## cubic TaN(100)/Ge₂Sb₂Te₅(0001) stack
ML-r2SCAN+rVV10 with HSE06 band edges results
remark: this method failed a lab check
n-type Schottky barrier: -0.2 eV

## I41/amd Mo2N(001) on R3m GeTe(11-20), fit 2
ML-r2SCAN+rVV10 with HSE06 band edges results
remark: this method failed a lab check
n-type Schottky barrier: 0.5 eV

## P63/mmc Zn(0001) on Imma Zn2SnO4(001) [spinel (100)]
ML-r2SCAN+rVV10 with HSE06 band edges results
remark: this method failed a lab check
n-type Schottky barrier: 0.1 eV

## SrTl(110)/BeS(110) stack
ML-r2SCAN+rVV10 with HSE06 band edges results
remark: this method failed a lab check
n-type Schottky barrier: 1.2 eV

## Pnma Cr3C(011) on F-43m InSb(110)
ML-r2SCAN+rVV10 with HSE06 band edges results
remark: this method failed a lab check
n-type Schottky barrier: -0.2 eV

## Fm-3m LaBi(100) on Cmc21 Bi2GeO5(100)
ML-r2SCAN+rVV10 with HSE06 band edges results
remark: this method failed a lab check
n-type Schottky barrier: 0.5 eV

## C2/m Nb2Se(100) on P63mc GaN(11-20)
ML-r2SCAN+rVV10 with HSE06 band edges results
remark: this method failed a lab check
n-type Schottky barrier: 1.0 eV

## Ir₄Si₅(001)/AgGaS₂(110) stack
ML-r2SCAN+rVV10 with HSE06 band edges results
remark: this method failed a lab check
n-type Schottky barrier: 0.8 eV

## Im-3m Na(110) on R-3m Ge4As2Te7(0001)
ML-r2SCAN+rVV10 with HSE06 band edges results
remark: this method failed a lab check
n-type Schottky barrier: -0.2 eV

## Ti(0001)/ZrCl₂(0001) stack
ML-r2SCAN+rVV10 with HSE06 band edges results
remark: this method failed a lab check
n-type Schottky barrier: 0.7 eV

## MnAs(101̄0)/Zn₂SiO₄(112̄0) stack
ML-r2SCAN+rVV10 with HSE06 band edges results
remark: this method failed a lab check
n-type Schottky barrier: 1.6 eV

## Cu₃Au(100)/rhombohedral Al₂O₃(011̄2) stack, lattice match 3
ML-r2SCAN+rVV10 with HSE06 band edges results
remark: this method failed a lab check
n-type Schottky barrier: 3.9 eV

## NdHg(110)/BiCuS₂(001) stack
ML-r2SCAN+rVV10 with HSE06 band edges results
remark: this method failed a lab check; 4f levels left out
n-type Schottky barrier: 0.0 eV

## TiSi₂(001) (Cmcm)/MgO(100) stack
ML-r2SCAN+rVV10 with HSE06 band edges results
remark: this method failed a lab check
n-type Schottky barrier: 3.3 eV

## hexagonal La(0001)/AgCu₂PS₄(010) stack
ML-r2SCAN+rVV10 with HSE06 band edges results
remark: this method failed a lab check
n-type Schottky barrier: 1.4 eV

## NbSb₂(101̄)/Na₂Rh(111) (Fm3̄m) stack
ML-r2SCAN+rVV10 with HSE06 band edges results
remark: this method failed a lab check
n-type Schottky barrier: 0.7 eV

## ZrS(001)/Si₃Ge(112) [diamond structure (110)] stack
ML-r2SCAN+rVV10 with HSE06 band edges results
remark: this method failed a lab check
n-type Schottky barrier: 0.6 eV

## Pnma NiSi(001) on P-4m2 Si3Ge(110) [diamond structure (100)]
ML-r2SCAN+rVV10 with HSE06 band edges results
remark: this method failed a lab check
n-type Schottky barrier: 0.5 eV

## TiSi(001)/GdScO₃(110) stack
ML-r2SCAN+rVV10 with HSE06 band edges results
remark: this method failed a lab check; 4f levels left out
n-type Schottky barrier: 2.4 eV

## NbP(103)/ScNbO₄(010) (C2/c) stack
ML-r2SCAN+rVV10 with HSE06 band edges results
remark: this method failed a lab check
n-type Schottky barrier: 0.9 eV

## IrGe₄(101̄0)/SrSnO₃(010) stack
ML-r2SCAN+rVV10 with HSE06 band edges results
remark: this method failed a lab check
n-type Schottky barrier: 0.5 eV

## Fm-3m TiN(100) on Pnma Sb2S3(100)
ML-r2SCAN+rVV10 with HSE06 band edges results
remark: this method failed a lab check
n-type Schottky barrier: 0.1 eV

## Ni₃Sn₄(100)/SnS₂(0001) stack
ML-r2SCAN+rVV10 with HSE06 band edges results
remark: this method failed a lab check
n-type Schottky barrier: 0.4 eV

## P63/mmc Co(10-11) on I-42m Ag2BeGeS4(001)
ML-r2SCAN+rVV10 with HSE06 band edges results
remark: this method failed a lab check
n-type Schottky barrier: 0.8 eV